Estimates, from a fitted model

Columns: ML-estimated band gap [eV]; ML-estimated bulk modulus [GPa]
Ge$_6$Te$_{0.02}$O$_{0.98}$, 0.8, 63
Fm-3m Cs$_2$AgBi$_{0.61}$Sb$_{0.39}$Br$_6$, 2.1, 23.4
YBi1.56Sb0.44ClO4, 2.2, 76
Cmcm FeGdLiSe$_3$, 1.0, 49.4
Cd$_2$CoSbO$_6$, 2.0, 177
CsAgHgGeTe4, 0.74, 20.6
Sn$_{0.3}$Cd$_{0.7}$S, 1.9, 48.7
EuCu$_2$BaSe$_4$, 1.3, 51
AlN$_2$SeS$_2$I$_5$, 2.0, 10.8
NaTaGeS5, 1.7, 29.3
P63mc Be0.2Zn0.8O, 3.9, 154
Cs$_2$AgBiBr$_{1.34}$I$_{4.66}$, 2.0, 19.3
CdIn$_{0.3}$Ga$_{0.7}$AsS, 1.5, 64
rubidium tetrachloroplatinate, 2.2, 13.4
Cr$_3$NO$_6$, 2.1, 148
Rb2Zn2(SO4)3, 6.4, 32.0
LiSe, 1.5, 27.5
Dy2Se3O9, 4.5, 38.2
Tl2Te0.1Se0.9, 0.48, 20.5
KH$_3$O$_2$, 6.3, 21.4
Zn0.87Ca0.13O, 3.4, 124
P-3m1 SnS$_{1.9}$Se$_{0.1}$, 2.1, 30.4
K$_2$CoRe$_2$O$_9$, 2.5, 30.9
Ta0.7Nb0.3O0.89N, 2.1, 285